Surrogate-model predictions

According to ML-r²SCAN+rVV10, MgB2(10-11) on top of YB2(11-20) has a work of interfacial separation of 2.45 J/m^2.